ML estimates for possibly hypothetical materials:

Ba$_2$CaSc$_{16}$ReO$_8$ (No. 225) was studied in ML-HSE06, where its predicted band gap equals 0.00 eV.
Within ML-HSE06, Ti$_3$Co$_6$Te$_{11}$Mo (No. 11) is found to have a predicted band gap of 0.00 eV.
Within an ML model of an optimally tuned hybrid with spin-orbit coupling, Co$_4$Bi$_4$Se$_8$BrF$_3$ (No. 12) is found to have a predicted band gap of 1.21 eV.
LaMg$_4$Sb$_8$Pt$_3$ (No. 65) was studied in ML-HSE06, where its predicted band gap equals 0.00 eV.